Estimates, from a fitted model

# ML-estimated melting point [kelvins]; ML-estimated elastic modulus [GPa]; ML-estimated heat of formation [eV/atom]
Li0.94Ti0.11Ni0.89O2: 1421, 143, -1.70
Ge1 Sb4 Se3 Te5: 819, 49.3, -0.18
Ni1 Sr1: 1049, 41.1, -0.04
Cl4 Eu1 Mn1 O9: 568, 35.4, -0.85
Sc3V4: 1445, 85, 0.00
Ga1 Li1 O5 W1: 1328, 135, -2.27
Ag3 Ce1 H6: 768, 58, -0.15
Tc2Te3: 1190, 55, -0.24
Cd3 Cl15 K6 Pr1: 849, 24.9, -2.02
Ag2 Y1: 1376, 91, -0.29
I9 Se3 Tl12 Yb1: 745, 20.7, -0.68
Rb3EuBr6: 924, 16.0, -2.04
I6 Pr1 Rb3: 882, 13.1, -1.69
Ag1 As1 Mn1: 1175, 73, -0.13
O12 Se3 Sr2 W1 (P-1, No. 2): 1101, 61, -1.86
Cs1 Ge1 Nd1 Se4: 1249, 30.3, -1.35
Ga2 Ru3 Sc2: 1617, 190, -0.63
Tm0.79Mn1.21O3: 2042, 196, -2.88
Fe1 Re1: 2217, 389, -0.01
Bi1 Co1 Rh2: 1323, 144, -0.08
Al2 Ca1 Ge2 O8: 1789, 94, -2.82
Ca1 I3 Rb1: 845, 17.6, -1.82
Nb4V2O15: 1519, 125, -2.66
Dy26Os8In9: 1464, 94, -0.49
Sm2P3I15: 570, 16.1, -0.68
Al2 Ba1 Se6 Si1: 1291, 49.0, -1.24
Dy26 Fe8 In9: 1206, 79, -0.37
H1 O4 Re1 (I4_1/a, No. 88): 505, 27.4, -1.43
Gd1 In2 (I4/mmm, No. 139): 1503, 76, -0.57
Ir2 V1: 2223, 416, -0.40
Li4H4Os: 928, 79, -0.38
As2 Cs2 Se6 Sn1: 774, 24.3, -0.65